compound  symmetry  method  mean electron mass [m_e]
Ba2Ge  Fm-3m  ML-r²SCAN  0.33